ML estimates for known or invented materials:

We ran ML-r2SCAN on cubic Rh$_5$Ga$_3$ [No. 216] and found that its interband ε$_2$ at 1.5 eV is 27.4.
We ran ML-r2SCAN on Mo2NiPd8 [C2/m] and found that its hydrostatic bulk modulus is 210 GPa.
We ran ML-r2SCAN on monoclinic CdAl$_4$P$_4$S [No. 8] and found that its cohesive energy is 3.92 eV per atom.
We ran ML-r2SCAN+rVV10 shifted to the HSE06 gap on orthorhombic Fr$_3$AuI$_6$ [No. 71] and found that its refractive index along the c axis at 589 nm is 1.97.
When tetragonal Na$_3$Sn$_5$ [No. 139] is calculated with ML-r2SCAN, the elastic constant C$_{33}$ is 51 GPa.
When monoclinic Al$_2$In$_2$Cu$_5$Pd$_{10}$Pt$_5$ [No. 12] is calculated with ML-r2SCAN, the D(E$_F$) with spin-orbit interaction is 0.393 per eV per atom.
When orthorhombic Cr$_4$As$_3$ [No. 64] is calculated with ML-r2SCAN, the vibrational free energy at 100 K is 29.4 meV per atom.
When Gd6AlCrO14 [Cm] is calculated with ML-r2SCAN, the crystal density is 7.04 g/cc.
When KH2PO4 [Pna21] (at 300 K) is calculated with ML-r2SCAN, the isochoric heat capacity Cv is 1.83 MJ/(m³ K).
We ran ML-r2SCAN on orthorhombic Sr$_2$SnF$_8$ [No. 20] and found that its DOS effective mass m*$_{DOS}$ (holes) is 14.6 m_e.
We ran ML-r2SCAN and HSE06 on triclinic Cs$_{10}$K$_3$Na$_{10}$Re$_5$Ag$_2$O$_{30}$ [No. 2] and found that its n$_{max}$ − n$_{min}$ is 0.043.
We ran ML-r2SCAN on hexagonal Mg$_4$Rh$_2$GeSi [No. 187] and found that its longitudinal elastic wave velocity (v$_l$) is 6.07 km/s.
When the interface between La(111) and Li$_3$PO$_4$(110) is calculated with ML-r2SCAN+rVV10, the equilibrium interfacial distance d$_0$ is 2.57 angstrom.
We ran ML-r2SCAN+U shifted to the HSE06 gap on orthorhombic K$_2$Tl$_3$Te$_5$S$_{10}$O$_{40}$ [No. 40] and found that its refractive index along the c axis at 589 nm is 1.83.
We ran ML-r2SCAN on tetragonal Sr$_3$Ca$_3$Mg$_{11}$Pd$_{12}$Au$_3$ [No. 119] and found that its Poisson ratio (ν) is 0.329.
When tetragonal Zn$_2$FePt [No. 123] is calculated with ML-r2SCAN, the interband ε$_2$ at 0.5 eV is 58.
When orthorhombic Mg$_3$RhZn [No. 63] is calculated with ML-r2SCAN, the quasi-static Q$_{LSPR}$ (−ε$_1$/ε$_2$) at 633 nm is 0.46.
When Co replacing N (CoN) in monoclinic InGa$_3$N$_4$ [No. 8] is calculated with ML-r2SCAN with HSE06 band edges (remark: further charges may be stable), the (0/+) donor level below the conduction band is 1.00 eV.
When orthorhombic BiAsTe$_3$ [No. 62] is calculated with ML-r2SCAN with spin–orbit coupling, the valence-band spin splitting is 0.00 meV.
When cubic K$_3$Y$_{12}$Cu$_4$Br$_{27}$ [No. 215] is calculated with ML-r2SCAN+rVV10, the magnetization M is 0.000 μ_B/atom.
We ran ML-r2SCAN on tetragonal ScZrNi [No. 127] and found that its imaginary part of the dielectric constant at a wavelength of 633 nm is 19.1.
We ran ML-r2SCAN+U shifted to the HSE06 gap on K2NaFeF6 [I4/mmm] and found that its ordinary-ray index of refraction at a wavelength of 589 nm is 1.46.
When HfRu2In [P4/mmm] is calculated with ML-r2SCAN, the quasi-static Q$_{LSPR}$ (−ε$_1$/ε$_2$) at 633 nm is 0.00.
We ran ML-r2SCAN on tetragonal Ca$_3$AlGaSn$_5$Au$_7$ [No. 82] and found that its interband ε$_2$ at 1 eV is 33.6.